Estimated by a model fitted to DFT

wurtzite aluminium nitride [P63mc, No. 186], complex of H in an interstitial position and Ga on the Al site | surrogate HSE06 | binding energy for Ga_Al (q = 0) + H_i (q = +1) -> (Ga_Al–H_i) (q = +1) (> 0 is attractive) 0.16 eV